Surrogate-model predictions

surrogate r²SCAN+rVV10 predicts that Nb$_{3}$Sn(100) with a LaMg$_{3}$(100) overlayer has an interfacial work of separation of 2.6 J m-2.
surrogate r²SCAN+rVV10 gives Mo$_{3}$Si(100) with a Zr$_{3}$AlN(021) overlayer an interfacial work of separation of 4 J m-2.
surrogate r²SCAN+rVV10 gives KHgF$_{3}$(110) with a PrMg(110) overlayer (remark: this method failed a lab check: work of separation) an interfacial work of separation of 4 J m-2.
surrogate r²SCAN+rVV10 predicts that Ni(100) with a SrHg(111) overlayer has an interfacial work of separation of 2.5 J m-2.
surrogate r²SCAN+rVV10 gives P63/mmc Na3As(0001) on Fm-3m LiCl(100) an interfacial work of separation of 0.3 J m-2.
surrogate r²SCAN+rVV10 gives SrMg$_{2}$Sb$_{2}$(10$\bar{1}$1) with a FeNi$_{3}$(111) overlayer (remark: this method failed a lab check: work of separation) an interfacial work of separation of 1.7 J m-2.
surrogate r²SCAN+rVV10 predicts that P63/mmc Mg(0001) on P4/mmm FePt(001) has an interfacial work of separation of 3.3 J m-2.
surrogate r²SCAN+rVV10 predicts that ScAlN$_{2}$(010) [wurtzite (10-10)] with a Cr$_{3}$C(001) overlayer (remark: this method failed a lab check: work of separation) has an interfacial work of separation of 3.8 J m-2.
surrogate r²SCAN+rVV10 predicts that Mo$_{2}$N(001) with a LuPd(111) overlayer has an interfacial work of separation of 3 J m-2.
surrogate r²SCAN+rVV10 gives DyH$_{2}$(111) with a PdHg(101) overlayer an interfacial work of separation of 2 J m-2.
surrogate r²SCAN+rVV10 predicts that Hf$_{3}$Al$_{3}$C$_{5}$(0001) with a TaRu(111) overlayer has an interfacial work of separation of 3.7 J m-2.
surrogate r²SCAN+rVV10 predicts that CdCl$_{2}$(0001) with a hexagonal La(0001) overlayer (remark: this method failed a lab check: work of separation) has an interfacial work of separation of 0.8 J m-2.
surrogate r²SCAN+rVV10 predicts that Y$_{2}$BiO$_{2}$(001) with a hexagonal YSi$_{2}$(10$\bar{1}$1) overlayer has an interfacial work of separation of 1.9 J m-2.
surrogate r²SCAN+rVV10 predicts that RuSe$_{2}$(100) with a Sr$_{3}$Sn$_{2}$O$_{7}$(100) overlayer has an interfacial work of separation of 0.8 J m-2.
surrogate r²SCAN+rVV10 predicts that Tl(0001)/BeAl$_{2}$O$_{4}$(100) (remark: this method failed a lab check: a work of adhesion's change between two substrates) has an interfacial work of separation of 0.9 J m-2.
surrogate r²SCAN+rVV10 gives MgTe(11$\bar{2}$0) with a NaLuS$_{2}$(10$\bar{1}$4) overlayer an interfacial work of separation of 0.4 J m-2.
surrogate r²SCAN+rVV10 gives NaH(100) with a Ba$_{2}$ZnAs$_{2}$(010) overlayer an interfacial work of separation of 0.3 J m-2.
surrogate r²SCAN+rVV10 gives NiTe$_{2}$(0001) with a Ti(10$\bar{1}$1) overlayer an interfacial work of separation of 2.7 J m-2.
surrogate r²SCAN+rVV10 gives C2/m Ni3Sn4(001) on Pm-3n V3Si(100) an interfacial work of separation of 3 J m-2.
surrogate r²SCAN+rVV10 predicts that Im-3m Na(100) on Fm-3m MgO(100) (remark: this method failed a lab check: work of separation) has an interfacial work of separation of 0.2 J m-2.
surrogate r²SCAN+rVV10 gives La(111)/Mo$_{2}$N(001) (remark: this method has passed no lab check, and failed one on pairs that react) an interfacial work of separation of 2.7 J m-2.
surrogate r²SCAN+rVV10 predicts that CaCl$_{2}$(100) with a Pt(100) overlayer (remark: this method failed a lab check: work of separation) has an interfacial work of separation of 0.8 J m-2.
surrogate r²SCAN+rVV10 gives Sm(0001) with a Hf(10$\bar{1}$1) overlayer an interfacial work of separation of 2.7 J m-2.
surrogate r²SCAN+rVV10 predicts that ZrTe(10$\bar{1}$0) with a TaN(11$\bar{2}$0) (P$\bar{6}$2m) overlayer has an interfacial work of separation of 0.4 J m-2.